Estimates, from a fitted model

The ML-estimated Debye temperature Θ_D of BaCe3SiN5 (room temperature) is 482 K.

The ML-estimated Debye temperature Θ_D of Cs2 H6 S3 (room temperature) is 152 K.

The ML-estimated Debye temperature Θ_D of Cu1 Na1 O4 V1 (room temperature) is 447 K.

The ML-estimated Debye temperature Θ_D of Nb1 Re2 (room temperature) is 339 K.

The ML-estimated Debye temperature Θ_D of Ce1 Eu1 Sn1 (room temperature) is 186 K.

The ML-estimated Debye temperature Θ_D of Pt2Pb (room temperature) is 183 K.

The ML-estimated Debye temperature Θ_D of TbCdC2 (room temperature) is 174 K.

The ML-estimated Debye temperature Θ_D of Fe2.63Cu0.03Rh5B2 (room temperature) is 448 K.